Within ML-HSE06, a (20-1)-oriented Li16Fe7CoF47 surface in Cm (from the bulk band edges) is found to have a VBM depth below vacuum of 9.7 eV.
V_Se in Ba2Ag2Se3 in C2/m was studied in ML-r2SCAN with HSE06 band edges (remark: further charges may be stable), where its (1+/0) defect level above the top of the valence band equals 0.8 eV.
amorphous Hf0.6Y0.33Al0.07Ox was studied in ML-r2SCAN (remark: a learned potential made the glass), where its static dielectric constant ε_0 equals 19.
Within ML-r2SCAN, Hf2Ga3/Si(100) is found to have an interfacial energy of 0.9 J/m^2.
a rhombohedral NdAlO3(11-20)/cubic GaSb(110) junction was studied in ML-r2SCAN+rVV10 (remark: this method failed a lab check), where its work of separation W_sep equals 0.7 J/m^2.
ZrAu4Ru in F-43m was studied in ML-r2SCAN, where its intraband plasma frequency equals 2.3 eV.
A neutral Ru vacancy in Ra3Ru2O7 in Ccce (Ru-rich) was studied in ML-r2SCAN, where its formation energy equals 1.0 eV.
TiPt3/β-Ga2O3(001) was studied in ML-r2SCAN, where its interfacial energy equals 0.8 J/m^2.